Machine-learning estimates, not calculations

cubic In₂O₃, (Oᵢ + C_O) complex / ML-HSE06 hybrid DFT (remark: shallow levels aren't counted) / (+4/+5) thermodynamic transition level above the valence band edge 0.57 eV
3C-SiC, (Re_Si + As_C) complex / estimated HSE06 hybrid DFT (remark: shallow levels aren't counted) / (+1/+2) thermodynamic transition level above the valence band edge 1.29 eV
rhombohedral perovskite LaAlO₃, (Na_La + Fe_La) complex / ML-HSE06 hybrid DFT (remark: shallow levels aren't counted) / (+1/+2) thermodynamic transition level above the valence band edge 0.07 eV
monoclinic HfO₂, (In_Hf + I_O) complex / ML-HSE06 hybrid DFT (remark: shallow levels aren't counted) / (0/+2) thermodynamic transition level above the valence band edge 1.35 eV
theta-Al₂O₃ [C2/m], (Fᵢ + Cl_O) complex / ML-predicted HSE06 hybrid DFT (remark: shallow levels aren't counted) / (0/+1) thermodynamic transition level above the valence band edge 0.8 eV
HfZrO4 [Pc], La on Hf's site next to Li on Zr's site, an ordered alloy / ML-HSE06 hybrid DFT (remark: shallow levels aren't counted) / (+1/+2) thermodynamic transition level above the valence band edge 0.47 eV
beta-Ga₂O₃ [C2/m], (Te_O + Sn_Ga) complex / estimated HSE06 hybrid DFT (remark: shallow levels aren't counted) / (+3/+5) thermodynamic transition level above the valence band edge 0.54 eV
monoclinic ZrO2 [P21/c], F on O's site next to interstitial vanadium (V, which isn't a vacancy) / ML-estimated HSE06 hybrid DFT (remark: shallow levels aren't counted) / (+3/+4) thermodynamic transition level above the valence band edge 2.15 eV
wurtzite GaN [P6₃mc], (Re_Ga + O_N) complex / surrogate HSE06 hybrid DFT (remark: shallow levels aren't counted) / (+3/+4) thermodynamic transition level above the valence band edge 0.12 eV
alpha-quartz GeO₂, (P_O + In_Ge) complex / ML-estimated HSE06 hybrid DFT (remark: shallow levels aren't counted) / (0/+1) thermodynamic transition level above the valence band edge 2.55 eV
cubic Y₂O₃, (Zn_Y + S_O) complex / ML-HSE06 hybrid DFT (remark: shallow levels aren't counted) / (-3/-1) thermodynamic transition level above the valence band edge 5.39 eV
InGaZnO4 [P2/m], Zn on O's site next to a vacancy of In, an ordered alloy / ML-estimated HSE06 hybrid DFT (remark: shallow levels aren't counted) / (-1/+1) thermodynamic transition level above the valence band edge 2.16 eV
zircon-type ZrSiO₄, (Ga_Si + Al_Zr) complex / estimated HSE06 hybrid DFT (remark: shallow levels aren't counted) / (-1/0) thermodynamic transition level above the valence band edge 1.21 eV
quartz (SiO₂) [P3₂21], (Hᵢ + Zn_Si) complex / ML-estimated HSE06 hybrid DFT (remark: shallow levels aren't counted) / (0/+1) thermodynamic transition level above the valence band edge 0.74 eV
B1 MgO, (Liᵢ + Crᵢ) complex / ML-estimated HSE06 hybrid DFT (remark: shallow levels aren't counted) / (+1/+2) thermodynamic transition level above the valence band edge 4.46 eV
diamond cubic Si [Fd-3m], Pd on Si's site next to interstitial Cu / ML-HSE06 hybrid DFT (remark: shallow levels aren't counted) / (0/+1) thermodynamic transition level above the valence band edge 0.48 eV